A machine-learned model estimated all of the following values to approximate the stated functional; they are not calculations or measurements. Some random noise has been added.

System: interstitial Mo complexed with a substitutional Mn impurity in diamond-cubic Ge; functional: ML-hybrid DFT (HSE06); pair binding energy (> 0 is attractive) for neutral pair from neutral constituents: 2.8 eV.
The binding energy (positive if they attract) (between neutral defects) for a Se_Ge-Fe_Si pair in zinc-blende SiGe (F-43m, an ordered alloy), according to ML-hybrid DFT (HSE06), is 2.59 eV.
Method: ML-hybrid DFT (HSE06); property: pairing energy (neutral defects, energy released on pairing); structure: the V(Si)-Na(Ge) complex in zinc-blende Si0.5Ge0.5 (ordered alloy); value: 2.7 eV.
The entry for the vacancy-dopant cluster AlP3V in Ge (germanium) records the ML-hybrid DFT (HSE06) total binding energy (fully separated minus clustered, neutral charge states throughout) as about 4.78 eV.
The pair binding energy (neutral pair from neutral constituents, energy released on pairing) that ML-hybrid DFT (HSE06) assigns to Be on Ge's site next to Pt on Si's site in zinc-blende SiGe (F-43m, an ordered alloy) is 0.8 eV.
Within ML-hybrid DFT (HSE06), the total vacancy-dopant binding energy for a cluster of one S and one Sn substituted next to a vacancy in Si (remark: all defects neutral) comes to 4.0 eV.
The entry for the tungsten–gold complex (W_Ge–Au_Ge) in zincblende Si0.5Ge0.5 (ordered alloy) records the ML-hybrid DFT (HSE06) E_b for neutral defects (energy cost of separating the pair) as 0.55 eV.
In ML-hybrid DFT (HSE06), the neutral-interstitial binding energy associated with a dopant-vacancy complex of composition S2V in elemental silicon-I after capturing one Hf atom in an interstitial position is about 2.53 eV.
For reference, the ML-hybrid DFT (HSE06) binding energy Eb for neutral defects (energy released on pairing) for a defect pair of interstitial vanadium and Be on the Si site in zinc-blende SiGe (chemically ordered alloy) is about 2.13 eV.
Checked the ML-hybrid DFT (HSE06) incremental binding energy (separate cluster and interstitial minus the combined complex, all neutral) for an extra Zr atom between lattice sites held at the vacancy-dopant cluster MgV in diamond cubic Si (Fd-3m) and got 3.2 eV.
When Au on a lattice site paired with interstitial Co in Si-I is treated with ML-hybrid DFT (HSE06), the E_bind (positive means attraction) for neutral pair from neutral constituents is 1.01 eV.
The ML-hybrid DFT (HSE06) data give the binding energy E_b (neutral defects, positive if bound) for a complex of magnesium at a substitutional site and magnesium at a substitutional site in diamond cubic Si (Fd-3m) as 1.4 eV.
For the binding energy (positive if they attract) (between neutral defects) of a N–W defect pair (N$_{\mathrm{Si}}$–W$_{\mathrm{i}}$) in Si, ML-hybrid DFT (HSE06) yields 1.8 eV.
